Learned estimates of DFT results for materials that may not exist (not first-principles results).

[ML-r²SCAN+rVV10 with HSE06 band edges] F-43m ZnTe(100) on I-42d MgGeAs2(001): valence offset (film less substrate) = 0.08 eV
[ML-r²SCAN+rVV10 with HSE06 band edges] Fm-3m KF(100) on Cmc21 SrBi2Ta2O9(100): valence offset (film less substrate) = -1.95 eV
[ML-r²SCAN+rVV10 with HSE06 band edges] LaLuO₃ (111) with a cubic C (111) overlayer: valence offset (film less substrate) = 1.24 eV
[ML-r²SCAN+rVV10 with HSE06 band edges] Sb₂Se₃ (100) with a CaGa₂As₂ (101̄4) overlayer: valence offset (film less substrate) = 1.76 eV
[ML-r²SCAN+rVV10 with HSE06 band edges] TeO₂ (100) with an YPtSb (110) overlayer: valence offset (film less substrate) = 2.96 eV
[ML-r²SCAN+rVV10 with HSE06 band edges] I4/mmm Bi2O2Te(101) on F-43m GaP(110): valence offset (film less substrate) = 0.56 eV
[ML-r²SCAN+rVV10 with HSE06 band edges] P4/nmm LiOH(001) on I4/mmm Ca2ZnN2(001): valence offset (film less substrate) = -4.16 eV
[ML-r²SCAN+rVV10 with HSE06 band edges] SnO₂ (110) with a SbI₃ (101̄1) overlayer: valence offset (film less substrate) = 2.22 eV
[ML-r²SCAN+rVV10 with HSE06 band edges] Ag₂SO₄ (001) with an OsSb₂ (010) overlayer: valence offset (film less substrate) = 1.19 eV
[ML-r²SCAN+rVV10 with HSE06 band edges] P4/nmm LaSF(001) on P21/c As2Se3(010): valence offset (film less substrate) = -1.15 eV
[ML-r²SCAN+rVV10 with HSE06 band edges] RbHoS₂ (0001) with a CsN₃ (112) overlayer (remark: 4f levels left out): valence offset (film less substrate) = -1.55 eV
[ML-r²SCAN+rVV10 with HSE06 band edges] Rb₂PtC₂ (112̄0) with a CaWO₄ (101) overlayer, coincidence cell 2: valence offset (film less substrate) = -4.05 eV